Surrogate-model predictions

wurtzite GaN, Ga monovacancy paired with Sr occupying one Ga site at nearest-neighbour distance by ML-HSE06 => binding energy of the complex formed via Sr_Ga(-1) + v_Ga(-3) → Sr_Ga–v_Ga(-4) -0.55 eV
monoclinic HfO2 (P21/c), interstitial Be beside As on the Hf site by surrogate HSE06 (remark: shallow levels aren't counted) => -1/-3 charge-state transition energy above the VBM 5.03 eV
Al2O3 (R-3c), interstitial C atoms in the 0 charge state, corundum by ML-r2SCAN => long-range migration barrier 2.67 eV
3C-SiC, Zr_C bound to a nearest-neighbour C vacancy, q = 0 by ML-predicted r2SCAN => migration barrier 5.42 eV
wurtzite AlN, 1NN complex of Sn occupying one Al site with a single Ti atom replacing Al by ML-estimated HSE06 (remark: shallow levels aren't counted) => transition level above valence band (-1/-2) 5.42 eV
LaAlO3, interstitially diffusing Br carrying total charge +1, rhombohedral by ML-estimated HSE06 => activation energy for migration 1.45 eV
m-ZrO2, La on Zr's site next to W on Zr's site by surrogate HSE06 (remark: shallow levels aren't counted) => location of ε(0/-1) above the valence band edge 3.74 eV
zincite (ZnO), nearest-neighbor pair of nickel on the zinc site and arsenic replacing an oxygen atom by surrogate HSE06 => binding energy (positive if they attract) (As_O(+3) + Ni_Zn(0) → As_O–Ni_Zn(+3)) 1.25 eV
α-quartz SiO2 (P3221), Zn_Si substitutional defect and substitutional Ge on the Si site on neighbouring sites by ML-HSE06 => fixed-charge binding energy for Ge_Si(0) + Zn_Si(-2) → Ge_Si–Zn_Si(-2) 0.06 eV
diamond cubic Si (Fd-3m), La_Si-Na_i complex by ML-HSE06 => binding energy at E_F = mid-gap 0.65 eV